* amorphous Hf0.73Zr0.14Lu0.09Ta0.04Ox: ML-r2SCAN+rVV10 (remark: a learned potential made the glass) E_form -3.71 eV per atom
* amorphous In84W10Zn6 oxide: ML-r2SCAN+rVV10 (remark: a learned potential made the glass) E_form -1.84 eV per atom